Surrogate-model predictions

Task: estimate the ML-estimated r²SCAN+rVV10 result for a film of FeNi(101) on ZnTe(111)A (remark: this method failed a lab check: work of separation).
Answer: interfacial work of separation 1.3 J/m²